crystal & symmetry & case & method & formation energy of a close antisite pair [eV] \\
\hline
orthorhombic CaIn$_2$O$_4$ & Pnma & paired In-on-Ca and Ca-on-In antisites, charge: 0 & ML-r2SCAN & 1.8 \\